Surrogate-model predictions

Q: What does ML-estimated r2SCAN+rVV10 give for I4/m Ti4O5(001) on I4/mmm Sr4As2O(001) (remark: this method failed a lab check: work of separation)?
A: The W_sep is 1.44 J/m^2.